Estimated by a model fitted to DFT

With surrogate r2SCAN, we obtain for diffusing Co interstitials with charge 0 in SiC (F-43m) (3C) a diffusion barrier of 1.84 eV.